Output of a DFT surrogate

Q: What does ML-r²SCAN+rVV10 give for Rb2MgHfS4 (P2/c, No. 13)?
A: The shear modulus is 30.6 GPa.

Q: What does ML-r²SCAN+rVV10 give for the CaP15 (111) surface (P-1, No. 2)?
A: The work function is 4.52 eV.

Q: What does ML-r²SCAN+D3 give for Ge6Sb16Te55Se23 glass (at.%) (remark: a learned potential made the glass)?
A: The formation energy is 0.00 eV/atom.

Task: estimate the ML-DD-RSH-CAM result for the point defect Nb_Zr in HfZr2O6 (C2/c, No. 15) (remark: further charges may be stable).
Answer: transition level above valence band (0/-1) 5.10 eV

Q: What does ML-r²SCAN give for the Mo5Si3/CdZnTe2 (001) interface?
A: The interface energy is 1.63 J/m².

Q: What does ML-r²SCAN+rVV10 give for a neutral S vacancy in CuAg11As3PS16 (P21/c) (S-rich)?
A: The formation energy is 0.91 eV.

Q: What does ML-r²SCAN+rVV10 give for the Cu2MgSnSe4 (101) surface (P-42m, No. 111)?
A: The surface energy is 0.56 J/m².

Q: What does ML-r²SCAN+rVV10 give for Sc2TiS (R-3m, No. 166)?
A: The predicted band gap is 0.00 eV.

Q: What does ML-r²SCAN with HSE06 band edges give for the PdH/InP (001) interface (remark: this method failed a lab check)?
A: The electron barrier is 0.36 eV.

Q: What does ML-r²SCAN give for BaAg2GeS4 (P3_121, No. 152)?
A: The static dielectric constant is 10.7.

Q: What does ML-r²SCAN+rVV10 give for single-layer PtSe2 on an Os (10-10) electrode?
A: The unrelaxed work of separation is 2.44 J/m².

Q: What does ML-r²SCAN with HSE06 band edges give for the ZrIr3/O-terminated diamond (110) interface (remark: this method failed a lab check)?
A: The electron barrier is 3.59 eV.